Rough figures, taken from calculations and perturbed at random

Formula	Symmetry	Case	Functional	Result
monoclinic HfO2	-	Y on Hf's site next to interstitial Cu	approximate HSE06	0/-2 thermodynamic level (from VBM) 4.6 eV
beta-Ga2O3	C2/m	nearest-neighbor pair of germanium substituting for gallium and chlorine replacing an oxygen atom	approximate HSE06	+2/0 thermodynamic level (from VBM) 3.83 eV